Crystal & Method & Remark & Result \\
\hline
Y-Si-Al-O-N glass (cation ratio Y:Si:Al = 65:30:5, N/(N+O) = 0.37) & ML-hybrid DFT (HSE06) & a learned potential made the glass & estimated bandgap energy with band tails included 3.90 eV \\
silicon titanium yttrium oxide glass (Ti/(Si+Ti+Y) = 0.07, Y/(Si+Ti+Y) = 0.07) & ML-hybrid DFT (HSE06) & a learned potential made the glass & estimated bandgap energy with band tails included 5.17 eV \\
amorphous As36Ge15Si15S32Se2 & ML-r2SCAN+D3 & a learned potential made the glass & estimated bandgap without tail states 1.69 eV \\
Ga–Ge–Se–S glass (10 at.% Ga, 7 at.% Ge, 61 at.% Se and 22 at.% S) & ML-r2SCAN+D3 & a learned potential made the glass & estimated bandgap without tail states 1.53 eV \\
Si-Al-Y-O-N glass (cation ratio Si:Al:Y = 50:28:22, N/(N+O) = 0.25) & ML-hybrid DFT (HSE06) & a learned potential made the glass & estimated bandgap energy with band tails included 4.58 eV \\
SiAlLaOx glass (Si:Al:La = 61:27:12) & ML-DFT (r2SCAN) & a learned potential made the glass & estimated bandgap energy with band tails included 4.34 eV \\
Ga–As–Sb–Se glass (32 at.% Ga, 24 at.% As, 8 at.% Sb and 36 at.% Se) & ML-hybrid DFT (HSE06) & a learned potential made the glass & estimated bandgap without tail states 2.01 eV \\
GeAlScOx glass (Ge:Al:Sc = 64:23:13) & ML-DFT (r2SCAN) & a learned potential made the glass & estimated bandgap energy with band tails included 3.69 eV \\
amorphous Si97Ta3 oxynitride with 23% N & ML-hybrid DFT (HSE06) & a learned potential made the glass & estimated bandgap energy with band tails included 4.13 eV \\
Ga–As–Sb–S glass (11 at.% Ga, 36 at.% As, 13 at.% Sb and 40 at.% S) & ML-r2SCAN+D3 & a learned potential made the glass & estimated bandgap without tail states 1.50 eV \\
La-Al-O-N glass (cation ratio La:Al = 53:47, N/(N+O) = 0.27) & ML-hybrid DFT (HSE06) & a learned potential made the glass & estimated bandgap energy with band tails included 3.64 eV \\
amorphous Se94Sc6 oxynitride with 5% N & ML-hybrid DFT (HSE06) & a learned potential made the glass & estimated bandgap energy with band tails included 3.97 eV \\
SiYAlOx glass (Si:Y:Al = 49:34:17) & ML-hybrid DFT (HSE06) & a learned potential made the glass & estimated bandgap energy with band tails included 5.74 eV \\
Sc-Si-Mg-O-N glass (cation ratio Sc:Si:Mg = 69:24:7, N/(N+O) = 0.11) & ML-hybrid DFT (HSE06) & a learned potential made the glass & estimated bandgap energy with band tails included 4.48 eV \\
As–Sb–Te–Se glass (18 at.% As, 22 at.% Sb, 43 at.% Te and 17 at.% Se) & ML-r2SCAN+D3 & a learned potential made the glass & estimated bandgap without tail states 1.08 eV \\
Ge–Sb–Te glass (35 at.% Ge, 12 at.% Sb and 53 at.% Te) & ML-hybrid DFT (HSE06) & a learned potential made the glass & estimated bandgap without tail states 1.20 eV \\
amorphous Al12S48Te40 & ML-hybrid DFT (HSE06) & a learned potential made the glass & estimated bandgap without tail states 1.50 eV \\
Ge–Si–Se–S glass (15 at.% Ge, 47 at.% Si, 29 at.% Se and 9 at.% S) & ML-r2SCAN+D3 & a learned potential made the glass & estimated bandgap without tail states 1.64 eV \\
Ga–Si–Te–Se glass (35 at.% Ga, 8 at.% Si, 25 at.% Te and 32 at.% Se) & ML-r2SCAN+D3 & a learned potential made the glass & estimated bandgap without tail states 1.69 eV \\
Ge–Sb–Te–S glass (26 at.% Ge, 13 at.% Sb, 37 at.% Te and 24 at.% S) & ML-hybrid DFT (HSE06) & a learned potential made the glass & estimated bandgap without tail states 1.60 eV \\
Ga–Si–Se glass (11 at.% Ga, 39 at.% Si and 50 at.% Se) & ML-r2SCAN+D3 & a learned potential made the glass & estimated bandgap without tail states 1.87 eV \\
Ge–Si–Se glass (17 at.% Ge, 13 at.% Si and 70 at.% Se) & ML-hybrid DFT (HSE06) & a learned potential made the glass & estimated bandgap without tail states 2.49 eV \\
TaSrLaSiOx glass (Ta:Sr:La:Si = 49:35:9:7) & ML-hybrid DFT (HSE06) & a learned potential made the glass & estimated bandgap energy with band tails included 5.02 eV \\
amorphous Ge19Si3Se78 & ML-hybrid DFT (HSE06) & a learned potential made the glass & estimated bandgap without tail states 2.41 eV \\
Ge–Si–As–S glass (8 at.% Ge, 6 at.% Si, 28 at.% As and 58 at.% S) & ML-r2SCAN+D3 & a learned potential made the glass & estimated bandgap without tail states 2.21 eV \\
amorphous La57Si28Y15 oxide & ML-DFT (r2SCAN) & a learned potential made the glass & estimated bandgap energy with band tails included 4.29 eV \\
ScSiLaYOx glass (Sc:Si:La:Y = 41:33:14:12) & ML-DFT (r2SCAN) & a learned potential made the glass & estimated bandgap energy with band tails included 4.34 eV \\
Si–Te–S glass (23 at.% Si, 51 at.% Te and 26 at.% S) & ML-hybrid DFT (HSE06) & a learned potential made the glass & estimated bandgap without tail states 1.95 eV \\
LaSiAlOx glass (La:Si:Al = 61:27:12) & ML-hybrid DFT (HSE06) & a learned potential made the glass & estimated bandgap energy with band tails included 5.41 eV \\
Ga–Si–As–Te glass (11 at.% Ga, 43 at.% Si, 21 at.% As and 25 at.% Te) & ML-hybrid DFT (HSE06) & a learned potential made the glass & estimated bandgap without tail states 1.71 eV \\
Ga–Mg–Sb–Se glass (10 at.% Ga, 7 at.% Mg, 10 at.% Sb and 73 at.% Se) & ML-hybrid DFT (HSE06) & a learned potential made the glass & estimated bandgap without tail states 1.77 eV \\
amorphous Si9Se57Te34 & ML-r2SCAN+D3 & a learned potential made the glass & estimated bandgap without tail states 1.24 eV \\